Estimated by a model fitted to DFT

interface between Ru(0001) and GaN(11−20)
functional: estimated r2SCAN+rVV10
remark: this method failed its lab check
ideal work of separation (W_sep): 2.53 J/m2

Fm-3m HfO2(111) on P63mc AlN(0001)B
functional: estimated r2SCAN+rVV10
separation work: 3.11 J/m2

interface between Co(0001) and Ta-terminated Ta2N(0001)
functional: estimated r2SCAN+rVV10
remark: this method has passed no lab check, and failed one on pairs that react
ideal work of separation (W_sep): 5.68 J/m2

Fd-3m TiW(100) [bcc (100)] on Fd-3m YPt2(111)
functional: estimated r2SCAN+rVV10
separation work: 4.2 J/m2

Pm-3m MgAg(100) on R-3m PdCoO2(01-12)
functional: estimated r2SCAN+rVV10
separation work: 2.39 J/m2

NdPt2(110)/LaRh2(110) junction
functional: estimated r2SCAN+rVV10
separation work: 3.85 J/m2

Tb(0001)/Hf3AlN(001) junction
functional: estimated r2SCAN+rVV10
separation work: 2.9 J/m2

ZrTe2(0001)/Co2FeGa(100) junction
functional: estimated r2SCAN+rVV10
separation work: 1.38 J/m2

P-3m1 Sc2C(0001) on Fm-3m Ag(111)
functional: estimated r2SCAN+rVV10
separation work: 2.65 J/m2

P6/mmm NdGa2(10-11) on Pm-3m CsPbBr3(110)
functional: estimated r2SCAN+rVV10
remark: this method failed a lab check: work of separation
separation work: 0.88 J/m2

interface between Al(001) and LaGaO3(120)
functional: estimated r2SCAN+rVV10
remark: this method failed a lab check: a work of adhesion's change between two substrates
ideal work of separation (W_sep): 1.34 J/m2

ZrRu(111)/PtCoO2(0001) junction
functional: estimated r2SCAN+rVV10
separation work: 5.54 J/m2